Estimates from a network trained on simulations for known or invented materials (not first-principles results).

[ML-r2SCAN] La impurity in Ta at T = 500 K: free energy of solute segregation to grain boundaries = -1.36 eV
[ML-r2SCAN] interface between Y5Si3 and 3C-SiC(001): areal energy density of the interface = 1.66 J/m^2
[ML-HSE06 with spin–orbit coupling] Hg0.5625Mg0.4375S0.625Se0.375/In0.875Al0.125As heterojunction, pseudomorphic on InP(001) (remark: this method failed a lab check): conduction-band offset (second layer minus the first layer) = 0.12 eV
[ML-r²SCAN+rVV10] C6H8Br2HgN2 (space group P-1): effective hole mass = 3.3 mₑ
[ML-r2SCAN] Ho2Rh2O7 (space group Fd-3m): bulk modulus = 212 GPa
[ML-r2SCAN] prilocaine (C13H20N2O) (space group P-1), (100) facet: surface energy per unit area = 0.07 J/m^2
[ML-r²SCAN+rVV10] amorphous TiO2–P2O5 (84.4 mol% TiO2, 15.6 mol% P2O5) (remark: a learned potential made the glass): elastic modulus = 88 GPa
[ML-r²SCAN+rVV10] Rb2Hf2In3Ag6Te10 (space group P-43m), neutral Te vacancy, Te-rich: E_form = 1.98 eV
[ML-r2SCAN] Sr2Bi (space group I4/mmm), (114) surface: surface energy per unit area = 0.51 J/m^2
[ML-r²SCAN with HSE06 band edges] Pr3SbO7 (space group Cmcm), interstitial O (remark: further charges may be stable; 4f levels left out): (0/+) donor level above the valence band = 0.80 eV
[ML-r²SCAN+rVV10] K(110) on MoN-ended MoN(11−20) (δ-MoN structure) (remark: this method failed a lab check): interfacial cleavage energy = 1.08 J/m^2
[an ML model of the study of a defect (r²SCAN, against HSE06's band edges)] zirconia (ZrO2) (space group P2_1/c), substitutional Nb impurity at the Zr site (remark: further charges may be stable): defect formation enthalpy at mid-gap EF under the growth conditions most favourable to the defect = -0.25 eV
[ML-r2SCAN] (Ta,Sm)Ox-inserted amorphous SiO2/HfO2 (inserted cations: 75% Ta, 25% Sm) (remark: a learned potential made the glass; this method failed a lab check; the HfO2 is largely crystalline): ΔVT = -0.194 V
[ML-r2SCAN] HfZr on amorphous SiO2 (remark: a learned potential made the glass): rigid work of separation = 3.23 J/m^2
[ML-r²SCAN+rVV10] 2L-La2GeI2 (remark: this method failed a lab check): reversible work of separation per unit interface area = 0.197 J/m^2
[ML-r2SCAN] zirconium nitride fluoride (ZrNF) (space group R-3m), (0001) facet: ionization energy = 6.01 eV